compound & space group & case & method & swap energy ΔE_swap for two nearby atoms [eV] \\
\hline
Sn2La7P9O14 & P63/mmc & O/P site exchange, charge: 0 & ML-r2SCAN meta-GGA & 3.45 \\
AuAgK2 & Cmcm & Au/K site exchange, charge: 0 & ML-r²SCAN+rVV10 & 1.85 \\
RhNiMgSc & F-43m & Sc/Rh site exchange, charge: 0 & ML-r2SCAN meta-GGA & 2.24 \\
RuCu6Al4Ba & I-4 & Ba/Ru site exchange, charge: 0 & ML-r2SCAN meta-GGA & 4.78 \\
ordered CaSe0.75S0.25 & P4/mmm & S/Se site exchange, charge: 0 & ML-r2SCAN meta-GGA & -0.02 \\
In7AlAs8 & F-43m & Al and In on each other's sites, charge: 0 & ML-r²SCAN+rVV10 & -0.15 \\
Au3CuFe4Zn7 & R-3m & Cu/Au site exchange, charge: 0 & ML-r2SCAN meta-GGA & -0.15 \\
Mo2Zr3N5 & R-3m & Mo/Zr site exchange, charge: 0 & ML-r2SCAN meta-GGA & -0.02 \\
TiTe5 & Cmcm & Te and Ti on each other's sites, charge: 0 & ML-r²SCAN+rVV10 & 2.37 \\
CdSiP2 & I-42d & Cd/Si site exchange, charge: 0 & ML-r2SCAN meta-GGA & 2.17 \\
Ti4CdBa3O12 & I4mm & Ba/Cd site exchange, charge: 0 & ML-r2SCAN meta-GGA & 0.42 \\
As2Se3 & Pnma & As/Se site exchange, charge: 0 & ML-r²SCAN+rVV10 & 1.34 \\
Cr3Nb2Ta2Zr3Ge2 & I-4m2 & Ge/Zr site exchange, charge: 0 & ML-r2SCAN meta-GGA & 1.15 \\
SrGeSb2 & I-42d & Ge/Sr site exchange, charge: 0 & ML-r²SCAN+rVV10 & 1.94 \\
NiNbSb & Pnma & Ni/Nb site exchange, charge: 0 & ML-r2SCAN meta-GGA & 2.17 \\
ordered In0.75Ga0.25Sb & P-43m & Ga/In site exchange, charge: 0 & ML-r²SCAN+rVV10 & -0.10 \\
FeIn3O6 & Ia-3 & Fe/In site exchange, charge: 0 & ML-r2SCAN meta-GGA & 0.79 \\
Zr2Al & P63/mmc & Al and Zr on each other's sites, charge: 0 & ML-r2SCAN meta-GGA & 1.47 \\
Cr9Sn3Ba2 & Cmcm & Cr/Sn site exchange, charge: 0 & ML-r2SCAN meta-GGA & 1.45 \\
NSi2 & Cmce & N/Si site exchange, charge: 0 & ML-r2SCAN meta-GGA & 6.53 \\
PtW3Ta4 & Pmmm & Pt/W site exchange, charge: 0 & ML-r2SCAN meta-GGA & 0.39 \\
Al6Fe2PdRuW5 & P4/mmm & Fe and W on each other's sites, charge: 0 & ML-r2SCAN meta-GGA & -0.10 \\
HfSi & Ibam & Si/Hf site exchange, charge: 0 & ML-r2SCAN meta-GGA & 5.58 \\
Tl7Ag36Se22 & Fm-3m & Ag and Tl on each other's sites, charge: 0 & ML-r²SCAN+rVV10 & 1.19 \\